# Predictions of a model fitted to DFT for known or invented materials (not calculations)

1. Hg<sub>4</sub>YCs<sub>12</sub>Se<sub>4</sub>I<sub>8</sub>Cl<sub>5</sub> [P-1]: ML-r2SCAN+rVV10 elastic constant (C66) 7 GPa